Machine-learning estimates, not calculations

| Crystal | System | Method | Binding energy (Fermi level at the conduction band's bottom) [eV] |
|---|---|---|---|
| alpha-GaN | Sc on Ga's site next to interstitial Fe | ML-estimated HSE06 | 0.34 |